{"compound": "Mg5Ni6Al(011) surface", "space_group": "No. 71", "method": "an ML model of the study of adsorption in HSE06+D4 (starting from r2SCAN's structures)", "HSE06-D4 adsorption energy of CH3 [eV]": 0.11}
{"compound": "As2O3(110) surface", "space_group": "No. 199", "method": "ML-DFT-r2SCAN", "E_vac − E_VBM [eV]": 6.46}
{"compound": "Cu2GaAlS4", "space_group": "No. 82", "method": "ML-r2SCAN+rVV10", "predicted band-gap energy [eV]": 1.78}
{"compound": "Cu15Ni2Ge3S20", "space_group": "No. 164", "method": "ML-DFT-r2SCAN", "G-modulus [GPa]": 28.9}
{"compound": "Ba3Zn3(TeO6)(AsO4)2", "space_group": "P4/mmm", "method": "ML-DFT-r2SCAN", "static k value": 12.6}
{"compound": "Ag8Bi2S", "space_group": "No. 71", "method": "ML-DFT-r2SCAN", "intraband plasma frequency [eV]": 3.84}
{"compound": "Sc2MgAg2Zn2In", "space_group": "No. 115", "method": "ML-DFT-r2SCAN", "intraband plasma frequency [eV]": 4.71}
{"compound": "LaIn7Cu7Sn15Se36", "space_group": "No. 36", "method": "ML-DFT-r2SCAN", "electron-phonon resistivity at 300 K [μΩ cm]": 164}
{"compound": "Na2NHSO3", "space_group": "No. 56", "system": "neutral Vac_Na, μ_Na at the Na-rich limit", "method": "ML-DFT-r2SCAN", "formation energy [eV]": 4.76}
{"compound": "Ce5Ni2Co3(10-14) surface", "space_group": "No. 166", "method": "ML-DFT-r2SCAN", "work function Φ [eV]": 2.75}
{"compound": "Cs6LiPb5Br18", "space_group": "P-1", "system": "(111) surface", "method": "ML-r2SCAN+rVV10", "γ_surf [J/m2]": 0.24}
{"compound": "Er2Pt on a 3C-SiC(110) substrate", "method": "ML-r2SCAN with HSE06 band edges", "remark": "this method failed a lab check; 4f levels left out", "φBn [eV]": 0.70}
{"compound": "Ce2Co15Al2", "space_group": "R-3m", "system": "(11-20) surface", "method": "ML-RPBE", "adsorption energy of atomic hydrogen at the GGA-RPBE level [eV]": -0.65}
{"compound": "In2O3(110) (Ia-3)/BaSnO3(110) (Pm-3m) interface", "method": "ML-r2SCAN+rVV10", "remark": "this method failed a lab check", "work of separation W_sep [J/m2]": 1.81}
{"compound": "In0.375Al0.1875Ga0.4375As/In0.1875Al0.8125As0.75Sb0.25 heterostructure (substrate: GaAs(001))", "method": "ML-HSE06+SOC", "remark": "this method failed a lab check", "conduction-band offset (In0.1875Al0.8125As0.75Sb0.25 minus In0.375Al0.1875Ga0.4375As) [eV]": 0.21}
{"compound": "La3Al2RhO9", "space_group": "P-3m1", "system": "Al and Rh on each other's sites, charge: 0", "method": "ML-DFT-r2SCAN", "close anti-site pair energy [eV]": 0.21}
{"compound": "film of In3Ru on ZrO2, with 2 O/nm² at the interface", "method": "ML-DFT-r2SCAN", "remark": "a learned potential made the glass", "W_sep (unrelaxed) [J/m2]": 1.41}
{"compound": "MgRh4In3", "space_group": "No. 139", "method": "ML-DFT-r2SCAN", "enthalpy of formation [eV/atom]": -0.60}
{"compound": "PbSnO3/Ba0.5Pb0.5TiO3 on KTa0.75Nb0.25O3(001)", "method": "an ML model of a dielectric-dependent hybrid+SOC", "remark": "this method failed a lab check", "valence-band offset (PbSnO3 minus Ba0.5Pb0.5TiO3) [eV]": -0.34}
{"compound": "In2TaO5", "space_group": "Cc", "system": "N on O's site", "method": "ML-DFT-HSE06", "remark": "further charges may be stable", "trap level Et − Ev (0/-1) [eV]": 0.67}
{"compound": "β-(Al0.75In0.25)2O3/β-(Al0.375Ga0.625)2O3 heterostructure (substrate: β-Al1.25In0.5Ga0.25O3(−201))", "method": "an ML model of a dielectric-dependent hybrid+SOC", "remark": "this method failed a lab check", "conduction-band offset (β-Al0.75Ga1.25O3 minus β-Al1.5In0.5O3) [eV]": -0.47}
{"compound": "Sr-terminated SrHfO3(101) (orthorhombic perovskite type) with a Pt3Sn(111) overlayer", "method": "ML-r2SCAN+rVV10", "remark": "this method failed a lab check", "work of separation W_sep [J/m2]": 1.21}
{"compound": "(NO2)PtF6", "space_group": "Cmmm", "method": "ML-DFT-r2SCAN", "enthalpy of formation [eV/atom]": -1.09}
{"compound": "RbNbBr3Cl3", "space_group": "Pmc21", "method": "ML-GW (G₀W₀@r2SCAN)", "predicted band-gap energy [eV]": 3.46}